# Machine-learning estimates for real and hypothetical materials (not first-principles results)

## trigonal tantalum hemicarbide (0001)/rhombohedral calcium hexafluoroplatinate (01-12)
ML-r2SCAN+rVV10 with HSE06 band edges results
remark: this method failed a lab check
barrier height ΦBn: 1.39 eV